Surrogate-model predictions

{"compound": "F-43m CdTe(111)B on Pnma SnS(100)", "method": "ML-estimated r2SCAN+rVV10", "W_sep [J m-2]": 0.4}
{"compound": "film of Fm-3m Pd(100) on P4/nmm BaHI(001)", "method": "ML-estimated r2SCAN+rVV10", "remark": "this method failed a lab check: work of separation", "W_sep [J m-2]": 0.9}
{"compound": "film of P213 FeSi(110) on I-42d AgAlTe2(110)", "method": "ML-estimated r2SCAN+rVV10", "W_sep [J m-2]": 1.7}
{"compound": "Al(111)–YF3(001) interface", "method": "ML-estimated r2SCAN+rVV10", "remark": "this method failed a lab check: a work of adhesion's change between two substrates", "W_sep [J m-2]": 0.6}
{"compound": "film of P63/mmc Cr2AlC(0001) on P3121 Se(10-10)", "method": "ML-estimated r2SCAN+rVV10", "remark": "this method failed a lab check: work of separation", "W_sep [J m-2]": 4.2}
{"compound": "film of P4/mmm NbIr(101) on I-42m Cu2ZnGeSe4(101)", "method": "ML-estimated r2SCAN+rVV10", "remark": "this method failed a lab check: work of separation", "W_sep [J m-2]": 2.4}
{"compound": "film of P63/mmc Mg(10-11) on Pm-3m TiTc(111)", "method": "ML-estimated r2SCAN+rVV10", "W_sep [J m-2]": 2.6}
{"compound": "film of Pnma Ni2Ge(100) on P63/mcm Hf5Ge3(0001)", "method": "ML-estimated r2SCAN+rVV10", "W_sep [J m-2]": 3.9}